At the ML-DFT (r2SCAN) level, ordered Ba₀.₇₅Sr₀.₂₅F₂ in I4/mmm, no. 139 shows an effective mass of electrons of 0.6 mₑ.

According to ML-r2SCAN+rVV10, Rb2CeTe3 in C2/m has a G of 11 GPa.

According to an ML model of a learned potential, amorphous Si49Al31Ta20 oxide has a specific mass of 3.4 g/cm³.

At the ML-r2SCAN+rVV10 level, ZnS2O3·2H2O in P21/c shows an effective mass of electrons of 1.0 mₑ.

According to ML-DFT (r2SCAN), yttrium nickel phosphide (Y₂Ni₈P) in Amm2, no. 38 has a G of 70 GPa.

At the ML-r2SCAN+rVV10 level, KTl2TaS4 in Pmn21 shows a formation energy per atom of -1.0 eV per atom.

According to ML-DFT (r2SCAN), the (110) surface plane of strontium magnesium tungsten oxide (Sr₂MgWO₆) in I2₁3, no. 199 (from the bulk band edges) has an ionization potential (IP) of 5.9 eV.

At the ML model of the study of a defect (r2SCAN, against HSE06's band edges, with one trapped carrier's self-interaction removed) level, Y on Sr's site in SrSe in Fm-3m (remark: further charges may be stable) shows a formation energy of the defect with the Fermi level at mid-gap, under growth conditions that favour it of -0.9 eV.

According to ML-DFT (r2SCAN), gallium iron silicide (Ga₂Fe₆₇Si₃) in P4bm, no. 100 has a ħω_p of 3.7 eV.

At the ML-DFT (r2SCAN) level, Au₆Zn₈In intermetallic in R-3, no. 148 shows a ħω_p of 6.0 eV.

At the ML-hybrid DFT (HSE06) level, BaSrFeSbO₆ in I-42m, no. 121 shows a clamped-ion dielectric permittivity ε(∞) of 4.4.

At the ML-r2SCAN+rVV10 level, a neutral Pb vacancy in Pb2HfS4 in Pbam (Pb-rich) shows an energy of formation of 2.8 eV.

At the ML-r2SCAN+rVV10 level, amorphous 65.8HfO₂–19.5La₂O₃–14.8Nb₂O₅ (mol%) (remark: a learned potential made the glass) shows a gravimetric density of 7.3 g/cm³.

According to ML-r2SCAN+rVV10, the (010) surface plane of CdMn₄Te₄Se in Imm2, no. 44 (from the bulk band edges) has an ionization potential (IP) of 5.8 eV.

At the ML-DFT (r2SCAN) level, K₃GdCd₂Ni₂OF₁₂ in P-1, no. 2 (calculated at 300 K) shows a phonon thermal conductivity of the isotopically pure crystal of 1.4 W m-1 K-1.

At the ML-r2SCAN+rVV10 level, a film of AlInN₂(110) (Pmc2₁) [wurtzite (10-10)] on NbIr₃(111) (Pm-3m) (remark: this method failed a lab check) shows an ideal work of separation (W_sep) of 3.2 J m⁻².